monoclinic ZrW5N4 (#12); ML-r²SCAN; mean sound speed: 3.78 km/s
La2IrNi2Ge4 (I4/mmm); ML-r²SCAN; mean sound speed: 2.90 km/s
tetragonal ZnIn2Se4 (#111); ML-r²SCAN+rVV10; mean sound speed: 2.19 km/s
Na3SbTe3 (P213); ML-r²SCAN+rVV10; mean sound speed: 1.66 km/s